TiO(PO3)2 (I212121), (121) surface by ML-r2SCAN+U+rVV10 -> ionisation energy 8.6 eV
Na4Ge2Se5 (P-1) by ML-r2SCAN+rVV10 -> bulk modulus 27 GPa